Estimates, from a fitted model

HfBi features an ML-estimated formation energy of -0.44 eV/atom.
In Pd₃Te₄ the ML-estimated room-temperature resistivity is 27.8 μΩ·cm at room temperature.
The reference value for the ML-estimated heat of formation of B₂Pt₅ is -0.39 eV/atom.
Product: Cu₁.₉₇Cd₀.₉₈Ge₀.₀₉Sn₀.₀₂₇₉Si₀.₉₀₂₁Se₄
ML-estimated energy gap: 1.40 eV
Inset: AsCl5; ML-estimated melting point = 230 kelvins.
ML-estimated atomic volume Ω of B₃Pd₇ is 12.3 Å³ at RT.
Exercise 4. Use the fact that the ML-estimated hardness of Ti0.92W0.08C [Fm-3m] is 3130 HV.
The ML-estimated energy gap of AuAgO₅ is 1.1 eV at ambient temperature.